# Predictions of a model fitted to DFT for materials that may not exist (not calculations)

We ran ML-DFT-r2SCAN on the (211) surface of InGaTe5 in I-4 and found that its ionization potential is 5.4 eV.
We ran ML-DFT-r2SCAN on the (041) surface of ordered Mg3Te1.5Se0.5 in Cm and found that its adsorption energy of CO calculated with the r²SCAN functional is -0.9 eV.
When Ni2Al in R3m is calculated with ML-DFT-r2SCAN, the G is 75 GPa.
When Ni2Be3Ir in P4mm is calculated with ML-DFT-r2SCAN, the enthalpy of formation is -0.5 eV/atom.